Output of a DFT surrogate (not calculations)

compound; space group; theory; electron work function [eV]
(101) S4VGe3 surface; #140; ML-r²SCAN; 4.78